# ML estimates for materials that may not exist (not simulated directly)

We ran ML-r²SCAN on a neutral O vacancy (VO) in SrReO3 in Pnma, orthorhombic (O-rich) and found that its formation enthalpy is 4.9 eV.
When a neutral Zn vacancy (VZn) in PrZn2 in Imma, orthorhombic (Zn-rich) is calculated with ML-r²SCAN, the formation enthalpy is 1.2 eV.
When a neutral Se vacancy (VSe) in Ca4Sc7HfZr4AsSe23 in P1, triclinic (Se-rich) is calculated with ML-r²SCAN, the formation enthalpy is 3.8 eV.
We ran ML-r²SCAN on a neutral S vacancy in LiThCu3Re6Te3S10 in P21/c (S-rich) and found that its formation enthalpy is 3.1 eV.
We ran ML-r²SCAN on a neutral Zn vacancy in Mg2BeZnSe4 in I41/a (Zn-rich) and found that its formation enthalpy is 3.7 eV.
When a neutral Y vacancy (VY) in Y2GeF2 in P4/mbm, tetragonal (Y-rich) is calculated with ML-r²SCAN, the formation enthalpy is 3.7 eV.
We ran ML-r²SCAN on a neutral Au vacancy in CuAu2 in Cmce (Au-rich) and found that its formation enthalpy is 0.7 eV.
When a neutral Si vacancy in Ba2Si5N8 in Pmn21 (Si-rich) is calculated with ML-r²SCAN, the formation enthalpy is 9.5 eV.
When a neutral O vacancy (VO) in RaSrNb2O7 in Immm, orthorhombic (O-rich) is calculated with ML-r²SCAN, the formation enthalpy is 4.9 eV.
We ran ML-r²SCAN on a neutral O vacancy in Mg2WO5 in C2/m (O-rich) and found that its formation enthalpy is 5.1 eV.
We ran ML-r²SCAN on a neutral Np vacancy in K2NiNp3O12 in P-1 (Np-rich) and found that its formation enthalpy is 13.4 eV.
When a neutral Ta vacancy (VTa) in TaNi6Zn in P4/mmm, tetragonal (Ta-rich) is calculated with ML-r²SCAN, the formation enthalpy is 4.0 eV.
When a neutral O vacancy (VO) in thenardite-type cadmium orthosilicate (O-rich) is calculated with ML-r²SCAN, the formation enthalpy is 4.7 eV.
When a neutral Si vacancy in BaFeSi2Pd3 in Cm (Si-rich) is calculated with ML-r²SCAN, the formation enthalpy is 2.0 eV.
We ran ML-r²SCAN on a neutral Rh vacancy (VRh) in FeRhSi in Pnma, orthorhombic (Rh-rich) and found that its formation enthalpy is 1.9 eV.
When a neutral Y vacancy (VY) in Y3Ni20B6 in Fm-3m, cubic (Y-rich) is calculated with ML-r²SCAN, the formation enthalpy is 2.8 eV.
We ran ML-r²SCAN on a neutral Ni vacancy (VNi) in ZrNi9Ag2 in R-3m, rhombohedral (Ni-rich) and found that its formation enthalpy is 1.0 eV.
When a neutral Al vacancy (VAl) in MgInAl2 in P4mm, tetragonal (Al-rich) is calculated with ML-r²SCAN, the formation enthalpy is 0.3 eV.
We ran ML-r²SCAN on a neutral O vacancy (VO) in YAg3PdO4 in C2/c, monoclinic (O-rich) and found that its formation enthalpy is 2.4 eV.
We ran ML-r2SCAN+rVV10 on a neutral S vacancy (VS) in AlTa4S8 in P6_3/mmc, hexagonal (S-rich) and found that its formation enthalpy is 3.9 eV.
We ran ML-r²SCAN on a neutral Hf vacancy (VHf) in SrPbHf2O6 in Pmn2_1, orthorhombic (Hf-rich) and found that its formation enthalpy is 14.3 eV.
When a neutral N vacancy (VN) in Li2LaN in P4/nmm, tetragonal (N-rich) is calculated with ML-r2SCAN+rVV10, the formation enthalpy is 3.4 eV.
We ran ML-r²SCAN on a neutral N vacancy (VN) in Ta2CN in R3m, rhombohedral (N-rich) and found that its formation enthalpy is 1.8 eV.
When a neutral Nb vacancy (VNb) in Zr3NbFe4 in P4/mmm, tetragonal (Nb-rich) is calculated with ML-r²SCAN, the formation enthalpy is 2.1 eV.